- Be6IrRh intermetallic (P63/mmc, hexagonal): ML-DFT-r2SCAN formation energy -0.5 eV per atom
- ordered Cd<sub>0.8</sub>Zn<sub>0.2</sub>S (R3m): ML-HSEsol formation energy -0.8 eV per atom
- PbCd<sub>25</sub>Li<sub>2</sub>Se<sub>19</sub>S<sub>9</sub> (F-43m): ML-DFT-r2SCAN formation energy -0.8 eV per atom
- Zn<sub>23</sub>Y<sub>6</sub>Ge (Fm-3m): ML-DFT-r2SCAN formation energy -0.4 eV per atom
- Ta6Al6Ni32Pd7Au7 (Fm-3m): ML-DFT-r2SCAN formation energy -0.3 eV per atom
- NbO2Br (P4/n): ML-DFT-r2SCAN formation energy -2.4 eV per atom
- Hf<sub>7</sub>AlCo<sub>6</sub>B<sub>2</sub>Ru (P-31m): ML-DFT-r2SCAN formation energy -0.5 eV per atom
- Pd<sub>2</sub>In<sub>5</sub>Zn<sub>3</sub>Ba<sub>5</sub> (P6<sub>3</sub>/mmc): ML-DFT-r2SCAN formation energy -0.5 eV per atom
- Tb2PdGe (P21/m): ML-DFT-r2SCAN formation energy -1.0 eV per atom
- ZrGa<sub>2</sub>SnGePt (P-3m1): ML-DFT-r2SCAN formation energy -0.5 eV per atom
- AlZnAsSe (P1): ML-r2SCAN+rVV10 formation energy -0.7 eV per atom
- MnCo<sub>3</sub>Li<sub>2</sub>O<sub>8</sub> (C2/m): ML-r2SCAN+U formation energy -1.6 eV per atom